Machine-learning estimates, not calculations

compound	space group	system	theory	result
rutile TiO2	P42/mnm	Cu on Ti's site next to La on Ti's site	estimated HSE	E_b (Cu_Ti′′ + La_Ti′ → (Cu_Ti-La_Ti)′′′, positive = bound) 0.17 eV
GaN (gallium(III) nitride)	-	complex of gallium-site tin and gallium-site hafnium	ML-estimated HSE	E_b (E_F = E_v + E_g/2, positive = bound) -0.45 eV
monoclinic zirconium oxide	-	complex of zirconium-site lithium and zirconium-site hafnium	ML-predicted HSE	E_b (neutral pair from neutral constituents, positive = bound) 0.03 eV
zinc blende Si0.5Ge0.5	-	complex of the oxygen interstitial and silicon-site calcium, an ordered alloy	ML-estimated HSE	E_b (Ca_Si^× + O_i^× → (Ca_Si-O_i)^×, positive = bound) 0.71 eV
diamond-cubic Ge	Fd-3m	vanadium (V, which isn't a vacancy) on Ge's site next to interstitial K	estimated HSE	E_b (E_F = E_v + E_g/2, positive = bound) 0.52 eV
CdTe (cadmium(II) telluride)	-	complex of cadmium-site tin and cadmium-site scandium	estimated HSE	E_b (Sc_Cd^• + Sn_Cd^•• → (Sc_Cd-Sn_Cd)^•••, positive = bound) -0.46 eV
3C-carborundum	F-43m	complex of carbon-site palladium and carbon-site arsenic	ML-estimated HSE	E_b (p-type limit, E_F = E_v, positive = bound) -0.74 eV
MgO	Fm-3m	interstitial Cu next to interstitial Ni	ML-estimated HSE	E_b (neutral pair from neutral constituents, positive = bound) 0.63 eV
cubic diamond (carbon)	-	complex of the fluorine interstitial and a substitutional iron dopant	ML-predicted HSE	E_b (Fe_C^• + F_i′ → (Fe_C-F_i)^×, positive = bound) 2.36 eV
beta-trisilicon tetranitride	-	complex of silicon-site germanium and nitrogen-site bromine	surrogate HSE	E_b (neutral pair from neutral constituents, positive = bound) 1.51 eV
wurtzite beryllia	P63mc	complex of the nickel interstitial and beryllium-site cadmium	surrogate HSE	E_b (Cd_Be^× + Ni_i^• → (Cd_Be-Ni_i)^•, positive = bound) 0.31 eV
Si (elemental silicon)	-	complex of the nickel interstitial and the nitrogen interstitial	ML-predicted HSE	E_b (n-type limit, E_F = E_c, positive = bound) 0.86 eV
rhombohedral LaAlO3	R-3c	Be on La's site next to Ni on Al's site	ML-HSE	E_b (Be_La′ + Ni_Al′ → (Be_La-Ni_Al)′′, positive = bound) 0.18 eV
antiferrodistortive strontium titanium oxide	-	complex of the fluorine interstitial and strontium-site lithium	surrogate HSE	E_b (Li_Sr′ + F_i^× → (Li_Sr-F_i)′, positive = bound) 0.39 eV
ferroelectric orthorhombic hafnium dioxide	-	complex of hafnium-site zirconium and hafnium-site cadmium	ML-predicted HSE	E_b (Cd_Hf^× + Zr_Hf^× → (Cd_Hf-Zr_Hf)^×, positive = bound) 0.1 eV
beta-Ga2O3	C2/m	K on Ga's site next to Y on Ga's site	ML-HSE	E_b (K_Ga^• + Y_Ga^× → (K_Ga-Y_Ga)^•, positive = bound) 0.26 eV
alpha-quartz silicon dioxide	-	complex of silicon-site cadmium and oxygen-site carbon	surrogate HSE	E_b (n-type limit, E_F = E_c, positive = bound) -2.55 eV
zircon-type hafnium orthosilicate	-	complex of hafnium-site titanium and hafnium-site rhenium	ML-predicted HSE	E_b (Re_Hf′′ + Ti_Hf′′ → (Re_Hf-Ti_Hf)′′′′, positive = bound) -0.66 eV
GaAs (gallium(III) arsenide)	-	complex of the sodium interstitial and arsenic-site carbon	ML-HSE	E_b (C_As′ + Na_i^• → (C_As-Na_i)^×, positive = bound) 0.25 eV
ZnTe	F-43m	Zr on Zn's site next to interstitial Be	ML-HSE	E_b (neutral pair from neutral constituents, positive = bound) 0.48 eV
ZnO (zinc(II) oxide)	-	complex of the oxygen vacancy and zinc-site iron	ML-estimated HSE	E_b (neutral pair from neutral constituents, positive = bound) 0.15 eV
CuAu-I ordered InGaAs2	P-4m2	Cu on Ga's site next to Zn on In's site, an ordered alloy	ML-predicted HSE	E_b (Cu_Ga^× + Zn_In′ + h⁺ → (Cu_Ga-Zn_In)^×, positive = bound) 0.13 eV
α-quartz germanium oxide	-	complex of the vanadium interstitial and oxygen-site nitrogen	ML-HSE	E_b (neutral pair from neutral constituents, positive = bound) 2.96 eV
bixbyite indium sesquioxide	Ia-3	complex of the nitrogen interstitial and oxygen-site selenium	surrogate HSE	E_b (Se_O^•• + N_i^• → (Se_O-N_i)^•••, positive = bound) 0.04 eV
cubic yttrium(III) oxide	Ia-3	complex of the cobalt interstitial and oxygen-site carbon	ML-predicted HSE	E_b (C_O^× + Co_i^• → (C_O-Co_i)^•, positive = bound) 1.33 eV
ordered Hf0.5Zr0.5O2	Pc	complex of hafnium-site scandium and zirconium-site iron, an ordered alloy	ML-predicted HSE	E_b (n-type limit, E_F = E_c, positive = bound) -0.4 eV
Cu2O	Pn-3m	interstitial Cl next to interstitial N	ML-predicted HSE	E_b (E_F = E_v + E_g/2, positive = bound) 1.39 eV
fluorite calcium difluoride	-	complex of the manganese interstitial and calcium-site zinc	ML-estimated HSE	E_b (n-type limit, E_F = E_c, positive = bound) 0.18 eV
hexagonal boron nitride	-	complex of the nickel interstitial and boron-site phosphorus	estimated HSE	E_b (p-type limit, E_F = E_v, positive = bound) -2.45 eV
ZnSe (zinc(II) selenide)	-	complex of zinc-site magnesium and zinc-site arsenic	ML-HSE	E_b (neutral pair from neutral constituents, positive = bound) 0.18 eV
InP (indium(III) phosphide)	-	complex of indium-site gallium and phosphorus-site chlorine	ML-estimated HSE	E_b (Cl_P^× + Ga_In^× → (Cl_P-Ga_In)^×, positive = bound) 0.33 eV
InGaZnO4 (indium gallium zinc oxide)	P2/m	indium–gallium divacancy, an ordered alloy	ML-HSE	E_b (V_Ga^× + V_In^× → (V_Ga-V_In)^×, positive = bound) 1.03 eV